Machine-learning estimates for possibly hypothetical materials.

We ran ML-r²SCAN+rVV10 with HSE06 band edges on the Pt (110)/monolayer BiOBr contact (remark: this method failed a lab check) and found that its Schottky barrier Φn is -0.24 eV. We ran ML-r²SCAN+rVV10 with HSE06 band edges on the ZrSiS/monolayer WS2 contact (remark: this method failed a lab check) and found that its Schottky barrier Φn is 1.09 eV. When the Ru (10-10)/monolayer Bi2Se3 contact is calculated with ML-r²SCAN+rVV10 with HSE06 band edges (remark: this method failed a lab check), the Schottky barrier Φn is -0.45 eV. When the Zn (10-10)/monolayer Bi2Te3 contact is calculated with ML-r²SCAN+rVV10 with HSE06 band edges (remark: this method failed a lab check), the Schottky barrier Φn is -0.64 eV.